# Values estimated by a neural network (not simulated directly)

When triclinic MgCo2F12 [P-1] is calculated with ML-r²SCAN+U+rVV10, the Debye temperature is 339 K.

When orthorhombic In2RhPd2 [Cmcm] is calculated with ML-r2SCAN meta-GGA, the interband ε2 (1 eV) is 27.7.

We ran ML-r²SCAN+rVV10 on rhombohedral YInGa2Br6 [R3] and found that its electron mass (in the ab plane) is 1.44 m_e.

We ran ML-r2SCAN meta-GGA on AlZnMoF6 [Ima2] and found that its lead of parallel spins over the best other order is -5 meV per magnetic atom.